Predictions of a model fitted to DFT for known or invented materials:

Ni(111)/MgSiN2(010) (β-NaFeO2 structure) stack by ML-r2SCAN+rVV10 with HSE06 band edges -> electron barrier 3.03 eV
Ir(111)/MgF2(110) (rutile structure) stack by ML-r2SCAN+rVV10 with HSE06 band edges -> electron barrier 3.59 eV
Au(001)/AlPO4(10−12) (berlinite structure) stack by ML-r2SCAN+rVV10 with HSE06 band edges -> electron barrier 3.31 eV
Hf(0001) on CaTiO3(100) (orthorhombic perovskite structure) by ML-r2SCAN+rVV10 with HSE06 band edges -> electron barrier -0.02 eV
Cu(111)/ScN(001) (rock salt structure) stack by ML-r2SCAN+rVV10 with HSE06 band edges -> electron barrier -0.17 eV
Pt3Sn(111)/LiYF4(112) (scheelite structure) stack by ML-r2SCAN+rVV10 with HSE06 band edges -> electron barrier 4.71 eV
Pd(111)/CaWO4(001) (scheelite structure) stack by ML-r2SCAN+rVV10 with HSE06 band edges -> electron barrier 1.77 eV
Pd(111) on YTaO4(−111) (M′-fergusonite structure) by ML-r2SCAN+rVV10 with HSE06 band edges -> electron barrier 2.48 eV